Estimates, from a fitted model

For each compound: ML-estimated energy gap [electron volts]; ML-estimated volume per atom [Å^3]; ML-estimated formation enthalpy [eV/atom]
LiCa2V3O10, 2.97, 12.79, -2.8
YbPr4Mg6Sb3O21, 3.63, 12.06, -3.0
GaAs0.85Bi0.15, 0.60, 23.7, -0.34
Ba0.05SrMg0.95SnSe4, 2.01, 28.7, -1.3
AgLaSeO, 2.34, 19.79, -2.2
In3AgSb2Se2, 0.34, 30.5, -0.30
RhSbSe4 (C2/m), 0.87, 22.8, -0.37
Ba3Gd2(PSe4)4 (Pbcn), 2.26, 28.3, -1.2
Co0.56Ni0.44TiO3, 2.25, 10.27, -2.5
Eu0.001Ba1.57MgSi1.429O6, 6.61, 14.81, -3.3
zinc metagermanate, 4.75, 10.09, -1.9
MnS0.95Se0.05Br2 (C2), 2.47, 27.2, -0.75
ZnOP0.0736V0.0064, 3.21, 12.22, -1.8
Rb3AgSe2, 2.40, 39.1, -1.1
Ba3STe2, 3.15, 39.0, -2.1
Sn0.98Si0.02O2, 3.84, 11.75, -2.0
Cs3Bi0.37Sb1.63Br9 (P-3m1), 2.45, 38.2, -1.3
Cu1.1Ag0.7S, 1.55, 17.18, -0.20
Rb0.04K0.96Br, 7.15, 36.4, -2.0
Ag2ZnSiSe4, 2.36, 23.7, -0.48
TiS0.6O1.4, 1.54, 13.22, -2.7
BaLiYS3 (Cmcm), 3.31, 23.6, -2.2
BaScAgS3, 2.24, 22.5, -1.8
Zn2CO1.2S2.8, 3.94, 19.56, -0.9